# A fitted model's guesses for materials that may not exist

At the ML-DFT-HSE06 level, amorphous GeSbTeSe (atomic ratio Ge:Sb:Te:Se = 11:5:74:10) (remark: a learned potential made the glass) shows a predicted E$_{gap}$ (excl. tail states) of 1.26 eV.
According to ML-r2SCAN+U+rVV10, a neutral O vacancy in WO(AsO$_{4}$) (space group P4/n, #85) (at the O-rich extreme) has a defect formation energy of 2.46 eV.
At the ML-DFT-r2SCAN level, Ca$_{3}$VN$_{3}$ (space group Cmcm, #63) (remark: without LO-TO splitting) shows a highest Γ-point phonon frequency of 787 cm^-1.
At the ML-r2SCAN with HSE06's shift level, amorphous Si$_{25.3}$Hf$_{8}$O$_{66.7}$ (remark: a learned potential made the glass; this method failed a lab check) shows a predicted optical band gap E$_{g}$ from the Tauc plot of 6.36 eV.
According to ML-r2SCAN+rVV10, Fr2InO4Cl2 (space group I4/mmm) (remark: without LO-TO splitting) has a highest Γ-point phonon frequency of 1150 cm^-1.
According to ML-r2SCAN with HSE06 band edges, the LaSi/Ge(110) metal-semiconductor junction (remark: this method failed a lab check) has a φ$_{Bn}$ of 0.60 eV.
According to an ML model of the study of adsorption in HSE06 (starting from r2SCAN's structures), ZrAuAs (2 0 1) (space group Pnma, #62) has an E$_{ads}$(H) from HSE06 of -0.33 eV.
At the ML-DFT-r2SCAN level, NdFe3Zr4O14 (space group Pnma) shows a formation energy per atom of -3.03 eV per atom.
At the ML model of a learned potential level, amorphous Y–Si–O (19.8 at.% Y, 16.8 at.% Si and 63.4 at.% O) shows a ρ$_{mass}$ of 4.00 g cm⁻³.
At the ML-DFT-HSE06 level, Mg$_{7}$Sn$_{4}$ (space group Immm, #71) shows a predicted electronic band gap of 0.00 eV.
According to ML-DFT-r2SCAN, Ga2Hf5N3 (space group R-3m) has a formation energy per atom of -1.36 eV per atom.
At the ML-r2SCAN+U level, Lu2V2NiO9 (space group P21) shows an average electron effective mass of 7.5 m₀.
At the ML-r2SCAN+rVV10 level, Al$_{5}$SnAs$_{3}$Te (space group P1, #1) shows a predicted electronic band gap of 1.37 eV.
According to an ML model of a learned potential, amorphous Si–Y–O–N (31 at.% Si, 4.2 at.% Y, 57.6 at.% O and 7.1 at.% N) has a ρ$_{mass}$ of 2.64 g cm⁻³.
According to ML-r2SCAN+rVV10, Rh$_{2}$Si$_{2}$Se (space group P2$_{1}$/c, #14) has a compression modulus of 158 GPa.
At the ML-r2SCAN+D3 level, amorphous Si28Se72 (remark: a learned potential made the glass) shows a predicted E$_{gap}$ (excl. tail states) of 2.25 eV.